Estimates from a network trained on simulations for possibly hypothetical materials.

ML-r²SCAN predicts that mercury in copper at 500 K has a free energy of grain boundary segregation of -0.54 eV. ML-r²SCAN gives sodium in silver at 550 K a free energy of grain boundary segregation of -0.26 eV. ML-r²SCAN predicts that Zr in Ni at 750 K has a free energy of grain boundary segregation of -1.12 eV. ML-r²SCAN predicts that Li in Ta at 450 K has a free energy of grain boundary segregation of -0.88 eV. ML-r²SCAN predicts that potassium in iridium at 900 K has a free energy of grain boundary segregation of -2.07 eV. ML-r²SCAN gives Y in Cu at 700 K a free energy of grain boundary segregation of -1.42 eV. ML-r²SCAN gives hafnium in nickel at 650 K a free energy of grain boundary segregation of -0.89 eV. ML-r²SCAN predicts that oxygen in aluminum at 550 K has a free energy of grain boundary segregation of -0.33 eV. ML-r²SCAN gives gallium in aluminum at 550 K a free energy of grain boundary segregation of -0.23 eV. ML-r²SCAN predicts that C in Ni at 400 K has a free energy of grain boundary segregation of -0.82 eV. ML-r²SCAN predicts that nickel in titanium at 800 K has a free energy of grain boundary segregation of -0.63 eV. ML-r²SCAN gives K in Au at 600 K a free energy of grain boundary segregation of -0.96 eV.